At the ML-r2SCAN+rVV10 level, Cs2RbCa3Br9 (P63) (remark: without LO-TO splitting) shows a highest phonon wavenumber at q = 0 (without LO–TO splitting) of 230 1/cm.

At the ML-HSE06 level, the (112) surface plane of BaPdS2 (I4_1/amd) (from the bulk band edges) shows an ionisation energy of 5.5 eV.

At the ML-r2SCAN+rVV10 level, PbS(100)/Ru(0001) (remark: this method failed a lab check) shows an ideal work of separation of 2.1 J m-2.

According to ML-r2SCAN, S4SnSr2 (I-4) has an electron effective mass m* of 0.5 m_e.

According to ML-r2SCAN+rVV10 with HSE06 band edges, monolayer MoS2 on Ru(11-20) (remark: this method failed a lab check) has a Schottky barrier Φn of 0.9 eV.

According to ML-r2SCAN, a neutral Bi vacancy in BiAlO3 (I4/mcm) (Bi-rich) has an E_f of 5.5 eV.

At the ML-r2SCAN+rVV10 with HSE06 band edges level, 1L-MoSi2N4 on a Td-MoTe2 electrode (remark: this method failed a lab check) shows a Schottky barrier Φn of 1.0 eV.

According to ML-r2SCAN+rVV10 with HSE06 band edges, Pd substituting for As in AsIn (F-43m) (remark: further charges may be stable) has a (-/0) thermodynamic transition level above the valence band edge of 0.4 eV.

According to ML-r2SCAN+rVV10, the (310) surface of Rh2Zr7 (C2/m) has a vacuum work function of 3.9 eV.

At the ML-r2SCAN level, the crystalline MoNiN2–a-HfSiO4 interface (remark: a learned potential made the glass) shows an ideal work of separation with unrelaxed surfaces of 1.1 J m-2.

At the ML-r2SCAN with HSE06 band edges level, the interface between Rh2Ge and c-BN(110) (remark: this method failed a lab check) shows a Schottky barrier Φn of 2.9 eV.

According to ML-r2SCAN+rVV10 with HSE06 band edges, 1L-ZrS3 on a Pb(110) electrode (remark: this method failed a lab check) has a Schottky barrier Φn of 0.1 eV.

According to ML-r2SCAN+rVV10, amorphous K0.72P0.28O1.06 (remark: a learned potential made the glass) has an elastic modulus of 29 GPa.

At the ML model of the study of a defect (r2SCAN, against HSE06's band edges) level, interstitial H in Ac3Ga5O12 (Ia-3d) (remark: further charges may be stable) shows an E_form (mid-gap Fermi level, growth conditions favoring the defect) of 0.3 eV.

At the ML-r2SCAN+rVV10 with HSE06 band edges level, 1L-SnSe2 on a NbSe2 electrode (remark: this method failed a lab check) shows a Schottky barrier Φn of 0.6 eV.

According to ML-r2SCAN+rVV10, YSb(100)/GaF3(01-12) (remark: this method failed a lab check) has an ideal work of separation of 0.9 J m-2.